* non-crystalline Te64Se25As11: an ML model of a learned potential density ρ 5.35 g/cc